# Estimates from a network trained on simulations for materials that may not exist (not calculations)

We ran ML-r2SCAN on CeNiBi (F-43m, #216) and found that its largest gap in the vibrational density of states (VDOS) is 4 1/cm. When Mg₅Si₂N₆ (C2/c, #15) is calculated with ML-r2SCAN, the largest gap in the vibrational density of states (VDOS) is 33 1/cm. When InLuO₃ (P6₃/mmc, #194) is calculated with ML-r2SCAN, the largest gap in the vibrational density of states (VDOS) is 12 1/cm. We ran ML-r2SCAN on BaY₂ZnB₆O₁₄ (Iba2, #45) and found that its largest gap in the vibrational density of states (VDOS) is 103 1/cm. We ran ML-r2SCAN+rVV10 on NdInGa₂P₄ (P-4m2, #115) and found that its largest gap in the vibrational density of states (VDOS) is 27 1/cm. We ran ML-r2SCAN+U on Ca2GaAlO6 (P21/c) and found that its largest gap in the vibrational density of states (VDOS) is 87 1/cm. We ran ML-r2SCAN+U on K6Na2MnW6O24·12H2O (R-3m) and found that its largest gap in the vibrational density of states (VDOS) is 2036 1/cm. When Cs₄Fe₂O₅ (Aem2, #39) is calculated with ML-r2SCAN+U, the largest gap in the vibrational density of states (VDOS) is 138 1/cm. We ran ML-r2SCAN+rVV10 on RbPrSiSe₄ (P2₁, #4) and found that its largest gap in the vibrational density of states (VDOS) is 147 1/cm. When CaSc₂Te₂Se₂ (P2/m, #10) is calculated with ML-r2SCAN+rVV10, the largest gap in the vibrational density of states (VDOS) is 0 1/cm. When BaSr₃Ti₄O₁₂ (P-1, #2) is calculated with ML-r2SCAN+U, the largest gap in the vibrational density of states (VDOS) is 99 1/cm. When AgIn4BSe8 (P-42m) is calculated with ML-r2SCAN+rVV10, the largest gap in the vibrational density of states (VDOS) is 216 1/cm. When CrF₃ (Pnma, #62) is calculated with ML-r2SCAN, the largest gap in the vibrational density of states (VDOS) is 44 1/cm. We ran ML-r2SCAN on Ti₃O₃N₂ (Cmc2₁, #36) and found that its largest gap in the vibrational density of states (VDOS) is 0 1/cm. When Eu₃Ta₆Zn₂CuO₁₉ (P4nc, #104) is calculated with ML-r2SCAN+U, the largest gap in the vibrational density of states (VDOS) is 50 1/cm. We ran ML-r2SCAN on SrAl₃AgSb₄ (Pnma, #62) and found that its largest gap in the vibrational density of states (VDOS) is 54 1/cm. We ran ML-r2SCAN+U on Ba2MoGaO5 (Ima2) and found that its largest gap in the vibrational density of states (VDOS) is 26 1/cm. When TiPtSn (F-43m, #216) is calculated with ML-r2SCAN, the largest gap in the vibrational density of states (VDOS) is 23 1/cm. We ran ML-r2SCAN+rVV10 on SrBeI₄ (P2₁/c, #14) and found that its largest gap in the vibrational density of states (VDOS) is 223 1/cm. When La₂BiAlO₆ (P2₁/c, #14) is calculated with ML-r2SCAN, the largest gap in the vibrational density of states (VDOS) is 18 1/cm. When HfI₄ (P2/c, #13) is calculated with ML-r2SCAN+rVV10, the largest gap in the vibrational density of states (VDOS) is 22 1/cm. We ran ML-r2SCAN on Li₂HfN₂ (P-3m1, #164) and found that its largest gap in the vibrational density of states (VDOS) is 1 1/cm. When CuZn₂AsTe₄ (P2₁, #4) is calculated with ML-r2SCAN+rVV10, the largest gap in the vibrational density of states (VDOS) is 7 1/cm. When AcYSi5Au5 (Im-3) is calculated with ML-r2SCAN, the largest gap in the vibrational density of states (VDOS) is 83 1/cm.